Note: every value here is a machine-learned estimate of the named method's result; none was calculated or measured. Some random noise has been added.

Here the binding energy (positive if they attract) (between neutral defects) for a Ce vacancy defect next to P on the Ce site in ceria (CeO₂) is given by estimated HSE06 as 2.6 eV.
Turning to an interface between Y and Ge(001) containing the N-on-Ge substitution (remark: an idealized interface), the estimated r²SCAN segregation energy (best interface site versus semiconductor bulk, negative values favour pile-up) amounts to -4.37 eV.
Estimated r²SCAN | a single Zn atom replacing Si at the interface between YZn (relaxed from COD 1541248) and Si(001) (remark: an idealized interface) | segregation energy per dopant atom | -1.70 eV
The estimated HSE06 functional places the binding energy (positive if they attract) (between neutral defects) for the O(Ge)–Ni(i) pair in zinc-blende SiGe (ordered alloy phase) at 1.6 eV.
Estimated HSE06 | the P–Na complex (PSi–NaSi) in 3C-SiC (F-43m) | complex binding energy (neutral pair from neutral constituents, positive = bound) | 2.39 eV
Checked the estimated r²SCAN interfacial segregation energy (energy at the preferred interface site, taking the semiconductor interior as zero) for an interface between Ti2N and Si(001) containing N occupying one Si site (remark: an idealized interface) and got -3.04 eV.
Estimated HSE06 predicts the Eb for neutral defects (positive if bound) for the N(O)–Sc(i) complex in monoclinic HfO2 (P21/c) to be 4.1 eV.
The estimated r²SCAN functional places the separation energy per unit area (after relaxation, impurity kept on the side that minimizes the energy) for Nb(110) on NbB(111) with 4.9e14 atoms/cm² of Ti between them (remark: not checked against measurements) at 3.3 J/m².
Turning to a chlorine–niobium defect pair (Cl_{i}–Nb_{i}) in Ge, the estimated HSE06 complex binding energy (neutral defects, isolated defects minus complex) amounts to -0.1 eV.
Within the estimated HSE06 approximation, the sequential binding energy (energy with which the preformed neutral cluster holds one further neutral interstitial) for one Pt atom in an interstitial position attached to a complex of one vacancy and two Sb on adjoining lattice sites in diamond cubic Si (Fd-3m) takes the value 3.5 eV.
When an interface holding B at an areal density of 2.6 nm^-2 between Pd(111) and polar orthorhombic hafnia-structured HfO2(210) (remark: this method failed a lab check: a work of adhesion's change between two substrates) is treated with estimated r2SCAN+rVV10, the relaxed work of adhesion is about 1.4 J/m².
The estimated HSE06 data give the binding energy (positive if they attract) (between neutral defects) for the (Bi_O + Mg_Si) complex in zircon-type HfO₄Si as 6.1 eV.
The estimated HSE06 data give the complex binding energy for neutral defects (positive means attraction) for the O–Cl complex (O_F–Cl_F) in cubic CaF2 as -0.5 eV.
For the association energy for neutral defects (positive = bound) of the W–O complex (W_i–O_i) in α-Ge, estimated HSE06 yields about 0.71 eV.
Note on Te on C's site next to interstitial Hf in C (Fd-3m): binding energy E_b for neutral pair from neutral constituents (positive means attraction) with estimated HSE06 is 0.8 eV.
